Predictions of a model fitted to DFT for materials that may not exist (not calculations):

We ran ML-r2SCAN+rVV10 on YSn2F9 (P21) (remark: without LO-TO splitting) and found that its maximum zone-center phonon frequency (no LO-TO splitting) is 610 cm^-1.
When Ag(001) in contact with V2C(110) is calculated with ML-r2SCAN+rVV10 (remark: this method failed a lab check), the reversible work per unit area to separate the interface into two free surfaces is 2.57 J/m².
We ran ML-HSE06 on Cl on O's site in Bi6TeO12 (R-3) (remark: further charges may be stable) and found that its transition level ε(0/+1) measured from the VBM is 2.54 eV.
When TiAl3 on Si(111) is calculated with ML-r2SCAN, the γ_int is 1.06 J/m².
We ran ML-r2SCAN+rVV10 on amorphous B61Zn39 oxynitride with 50% N (remark: a learned potential made the glass) and found that its formation energy is -1.42 eV/atom.
We ran an ML model of a dielectric-dependent hybrid with spin–orbit coupling on the β-AlGa0.5In0.5O3/β-In0.5Al1.5O3 interface, pseudomorphic on β-Al1.25In0.25Ga0.5O3(−201) (remark: this method failed a lab check) and found that its CBM of β-Al1.5In0.5O3 relative to β-AlIn0.5Ga0.5O3 is 0.73 eV.
When Ga3Sn5Ge2Au5 (I41/amd) is calculated with ML-r2SCAN, the Drude plasma frequency is 4.62 eV.
When Au5Ga2Ni2 (P-1) is calculated with ML-r2SCAN, the Drude plasma frequency is 4.98 eV.
We ran ML-r2SCANh on Hg2SnGeP4 (I-4) and found that its εs is 18.2.
When an ordered Sr1.5Ca1.5B2P4(11-23) slab (R3m) (from the bulk band edges) is calculated with ML-r2SCAN+rVV10, the E_vac − E_VBM is 4.09 eV.
When Al5Se74Ta21 glass is calculated with ML-r2SCAN+rVV10 (remark: a learned potential made the glass), the mass density is 5.79 g/cm3.
We ran ML-r2SCAN+rVV10 on Cu(001) in contact with Ti2N(111) (remark: this method failed a lab check) and found that its reversible work per unit area to separate the interface into two free surfaces is 2.86 J/m².